Estimates for ideal, clean interfaces

Pm-3m LuMg(100) on Fm-3m ZrN(100); ML-r²SCAN+rVV10; ideal work of separation (W_sep): 2.32 J/m²
AlB2-type ThNi₂(101̄0)/cubic InP(110) junction; ML-r²SCAN+rVV10 (remark: this method failed a lab check: work of separation); ideal work of separation (W_sep): 3.1 J/m²
Fm-3m Ag(100) on I41md TaP(001); ML-r²SCAN+rVV10; ideal work of separation (W_sep): 2.97 J/m²
MAX-phase V₂GaC(0001)/cubic Mo₃Si(100) junction; ML-r²SCAN+rVV10; ideal work of separation (W_sep): 5.16 J/m²
hexagonal WC(101̄0)/CaF2-type NiSi₂(110) junction; ML-r²SCAN+rVV10; ideal work of separation (W_sep): 3.02 J/m²
face-centered cubic Pt(111)/trigonal MgAl₂C₂(0001) junction; ML-r²SCAN+rVV10 (remark: this method failed a lab check: work of separation); ideal work of separation (W_sep): 3.13 J/m²
body-centered cubic W(110)/rhombohedral perovskite LaCuO₃(011̄2) junction; ML-r²SCAN+rVV10; ideal work of separation (W_sep): 5.96 J/m²
tetragonal Hf₅Te₄(110)/body-centered cubic Ta(110) junction; ML-r²SCAN+rVV10; ideal work of separation (W_sep): 2.42 J/m²
trigonal Ti₆O(0001)/body-centered cubic Li(111) junction; ML-r²SCAN+rVV10; ideal work of separation (W_sep): 1.97 J/m²
hexagonal Hf(101̄0)/tetragonal CaMoO₄(001) junction; ML-r²SCAN+rVV10 (remark: this method failed a lab check: work of separation); ideal work of separation (W_sep): 3.31 J/m²
tetragonal CuAlS₂(110)/orthorhombic Gd₃GaO₆(110) junction; ML-r²SCAN+rVV10; ideal work of separation (W_sep): 1.44 J/m²
trigonal Ti₂O(0001)/hexagonal Zr₅Si₃(0001) junction; ML-r²SCAN+rVV10; ideal work of separation (W_sep): 4.06 J/m²